# Approximate values from a learned model for possibly hypothetical materials

Calculations on a (100)-oriented SnFeZr surface (Pnma, no. 62) with ML-r2SCAN yield a work function of 3.21 eV.
Calculations on Hᵢ in Bi₂MgBa₂ (Cmc2₁, no. 36) (in the growth regime where the defect forms most readily) with ML-r2SCAN+rVV10 with HSE06 band edges (remark: further charges may be stable) yield a formation energy with Fermi level in mid gap of 1.04 eV.
With ML-r2SCAN, we obtain for BaUTiO6 (P21/c) (remark: without LO-TO splitting) a top optical phonon of 851 cm⁻¹.
With ML-r2SCAN, we obtain for a (112̄0)-oriented Al₄Zr₆Pa surface (P6̄m2, no. 187) a work function of 3.87 eV.
Calculations on Ag with I in solid solution (800 K) with ML-r2SCAN yield a free energy of segregation to grain boundaries of -0.60 eV.
Calculations on amorphous In0.8Al0.2O1.5 on 4H-SiC with ML-r2SCAN with hybrid band edges (remark: a learned potential made the glass; this method failed a lab check) yield an electron barrier of -1.85 eV.
With ML-r2SCAN, we obtain for Au3Ba on amorphous SiO2 (remark: a learned potential made the glass; this method failed a lab check) an effective work function of 3.08 eV.
With ML-DD-r2SCANH with spin-orbit coupling, we obtain for AlAcF₆ (R3̄, no. 148) an estimated band gap of 11.21 eV.
With ML-r2SCAN+rVV10, we obtain for amorphous Mg51Co49 oxynitride with 57% N (remark: a learned potential made the glass) a formation energy of -1.06 eV/atom.
Calculations on amorphous As67Ta29Ti4 oxide with ML-r2SCAN (remark: a learned potential made the glass) yield a formation energy of -2.23 eV/atom.
With ML-r2SCAN, we obtain for a dilute As solute in Ag (P63/mmc) a heat of solution from its element of 0.32 eV.
With ML-HSE06, we obtain for Pb_Tl in Tl₅SbO₅ (C2/m, no. 12) (remark: further charges may be stable) a transition level above valence band (0/-1) of 1.78 eV.